Approximate values from a learned model for possibly hypothetical materials (not calculations)

We ran ML-r2SCAN+rVV10 on AlVO4 (aluminum vanadate) [Cc] and found that its mean electron mass is 6.0 m_e.